Estimates for ideal, clean interfaces

Q: What does ML-r²SCAN+rVV10 give for a film of FePt(001) on W2B(101)?
A: The W_sep is 5.61 J m⁻².

Q: What does ML-r²SCAN+rVV10 give for P3121 BaZnO2(0001) on P63/mmc WSe2(0001)?
A: The W_sep is 0.44 J m⁻².

Q: What does ML-r²SCAN+rVV10 give for a film of LiTl(100) on MoSi2(001)?
A: The W_sep is 1.76 J m⁻².

Task: estimate the ML-r²SCAN+rVV10 result for a film of Au(110) on Zr5Al3C(10-10).
Answer: W_sep 3.69 J m⁻²

Q: What does ML-r²SCAN+rVV10 give for P63/mmc NiSb(0001) on Pnma YCrO3(110) (remark: this method failed a lab check: work of separation)?
A: The W_sep is 1.87 J m⁻².

Task: estimate the ML-r²SCAN+rVV10 result for a film of NiMnSb(110) on YB6(110).
Answer: W_sep 2.73 J m⁻²

Task: estimate the ML-r²SCAN+rVV10 result for R-3m SrSn2As2(0001) on R-3 YI3(0001) (remark: this method failed a lab check: work of separation).
Answer: W_sep 0.27 J m⁻²

Q: What does ML-r²SCAN+rVV10 give for Pm-3m Pd3Sn(110) on P63/m Nb3Se4(10-10)?
A: The W_sep is 1.77 J m⁻².

Q: What does ML-r²SCAN+rVV10 give for a film of V3Si(110) on Cu3TaS4(110) (remark: this method failed a lab check: work of separation)?
A: The W_sep is 2.7 J m⁻².

Q: What does ML-r²SCAN+rVV10 give for a film of InGaSb2(001) [zincblende (100)] on CaCd2Sb2(10-11)?
A: The W_sep is 0.64 J m⁻².

Task: estimate the ML-r²SCAN+rVV10 result for a film of CuCl(100) on triclinic HfZrO4(001) [baddeleyite (001)].
Answer: W_sep 0.93 J m⁻²

Task: estimate the ML-r²SCAN+rVV10 result for the Pt(111)/Li2O(110) interface (remark: this method failed a lab check: a work of adhesion's change between two substrates).
Answer: W_sep 1.39 J m⁻²

Q: What does ML-r²SCAN+rVV10 give for a film of Pt2Si(100) on Al(100)?
A: The W_sep is 3.18 J m⁻².

Q: What does ML-r²SCAN+rVV10 give for a film of Ti8C5(01-12) on Sr3Ti2O7(001) (remark: this method failed a lab check: work of separation)?
A: The W_sep is 1.26 J m⁻².

Q: What does ML-r²SCAN+rVV10 give for Pm-3n V3Sb(110) on I41/a SrZnF4(101) (remark: this method failed a lab check: work of separation)?
A: The W_sep is 2.45 J m⁻².

Task: estimate the ML-r²SCAN+rVV10 result for I4/mmm In(001) on C2/m Ga2O3(100) (remark: this method failed a lab check: work of separation).
Answer: W_sep 0.46 J m⁻²